These calculated values have been blurred a little, so none is exact

compound; space group; system; functional; remark; result
wurtzite aluminium nitride; P6_3mc, #186; Li_Al-Hf_Al associate; approximate HSE; -; binding energy (positive if they attract) (Hf_Al(+1) + Li_Al(-2) → Hf_Al–Li_Al(-1)) 1.51 eV
hafnium(IV) oxide (HfO2); Pca2_1, #29; Ti_Hf-C_O associate; approximate HSE; "the host may rearrange around C_O–Ti_Hf(+6); C_O–Ti_Hf(+6) may not be converged; the host may rearrange around C_O(+6); C_O(+6) may not be converged; the host may rearrange around Ti_Hf(+2)"; binding energy (positive if they attract) (Fermi level at the host's own trapped hole's level) 0.38 eV
alpha-quartz silicon(IV) oxide; P3_221, #154; V_O-B_Si associate; approximate HSE; -; binding energy (positive if they attract) (B_Si(0) + v_O(0) → B_Si–v_O(0)) 3.26 eV
c-diindium trioxide; -; F_i-Ga_In associate; approximate HSE; "Ga_In–F_i can rearrange into a lower defect; F_i can rearrange into a lower defect"; binding energy (positive if they attract) (Ga_In(0) + F_i(-1) → Ga_In–F_i(-1)) 0.58 eV
β-gallium sesquioxide; -; Li_i-Zn_Ga associate; approximate HSE; -; binding energy (positive if they attract) (Zn_Ga(-1) + Li_i(+1) → Zn_Ga–Li_i(0)) 0.38 eV
3C-SiC; F-43m; N on C's site next to a vacancy of Si; approximate HSE; v_Si can rearrange into a lower defect; binding energy (positive if they attract) (N_C(+1) + v_Si(-1) → N_C–v_Si(0)) 1.95 eV
diamond-cubic germanium; -; V_Ge-Sn_Ge associate; approximate HSE; -; binding energy (positive if they attract) (Fermi level at mid-gap) 0.65 eV
zincblende Si0.5Ge0.5; F-43m, #216; V_Ge-P_Si associate, chemically ordered alloy; approximate HSE; "P_Si–v_Ge(0) can rearrange into a lower defect; P_Si(+1) can rearrange into a lower defect; v_Ge(0) can rearrange into a lower defect"; binding energy (positive if they attract) (between neutral defects) 1.28 eV
ZB gallium monoarsenide; -; Sn_Ga-Si_Ga associate; approximate HSE; -; binding energy (positive if they attract) (Fermi level at the conduction band's bottom) -0.1 eV
2H-MoS2; P63/mmc; vacancy of Mo next to a vacancy of S; approximate HSE; a lower state of v_Mo–v_S(-1) may be missing; binding energy (positive if they attract) (Fermi level at mid-gap) 2.59 eV
wurtzite gallium mononitride; -; V_N-Mn_Ga associate; approximate HSE; -; binding energy (positive if they attract) (Mn_Ga(-1) + v_N(0) → Mn_Ga–v_N(-1)) 1.1 eV
CuAu-I ordered In0.5Ga0.5As; P-4m2, #115; Si_In-Si_In associate, chemically ordered alloy; approximate HSE; -; binding energy (positive if they attract) (Si_In(+1) + Si_In(+1) → Si_In–Si_In(+2)) -0.34 eV
hexagonal lanthanum sesquioxide; P-3m1, #164; V_O-N_O associate; approximate HSE; a level of N_O–v_O may be missing; binding energy (positive if they attract) (Fermi level at the conduction band's bottom) -0.13 eV
diamond cubic elemental silicon; -; Cu_i-Al_Si associate; approximate HSE; -; binding energy (positive if they attract) (Fermi level at mid-gap) 0.95 eV
bixbyite scandium sesquioxide; -; V_Sc-Mg_Sc associate; approximate HSE; -; binding energy (positive if they attract) (between neutral defects) 0.94 eV
sinoite (disilicon dinitride oxide); -; N_O-C_N associate; approximate HSE; -; binding energy (positive if they attract) (C_N(+1) + N_O(+1) → C_N–N_O(+2)) 1.2 eV
boron nitride (BN); F-43m, #216; S_N-S_N associate; approximate HSE; -; binding energy (positive if they attract) (S_N(+1) + S_N(+1) → S_N–S_N(+2)) -0.98 eV
baddeleyite (zirconium(IV) oxide); -; H_i-Sr_Zr associate; approximate HSE; -; binding energy (positive if they attract) (Fermi level at the conduction band's bottom) -0.04 eV
rutile germanium(IV) oxide; P4_2/mnm, #136; Si_Ge-N_O associate; approximate HSE; "N_O–Si_Ge(+4) has rearranged away from the named sites; the host may rearrange around N_O(+4)"; binding energy (positive if they attract) (N_O(+4) + Si_Ge(0) → N_O–Si_Ge(+4)) 1.92 eV
ZB indium monophosphide; -; V_In-S_P associate; approximate HSE; "S_P–v_In can rearrange into a lower defect; v_In can rearrange into a lower defect"; binding energy (positive if they attract) (S_P(+1) + v_In(-3) → S_P–v_In(-2)) 1.83 eV
α-aluminum(III) oxide; -; H_i-Ga_Al associate; approximate HSE; "Ga_Al–H_i(-3) has rearranged away from the named sites; some electrons of Ga_Al–H_i(-3) may be the host's own; some electrons of Ga_Al(-2) may be the host's own"; binding energy (positive if they attract) (Ga_Al(-2) + H_i(-1) → Ga_Al–H_i(-3)) -0.59 eV
HfZrO4; Pc; W on Hf's site next to interstitial O, an ordered alloy; approximate HSE; the host may rearrange around O_i(+2); binding energy (positive if they attract) (Fermi level at the host's own trapped hole's level) -1.1 eV
cassiterite (tin(IV) oxide); -; Al_Sn-Al_Sn associate; approximate HSE; -; binding energy (positive if they attract) (Al_Sn(-1) + Al_Sn(0) → Al_Sn–Al_Sn(-1)) 0.24 eV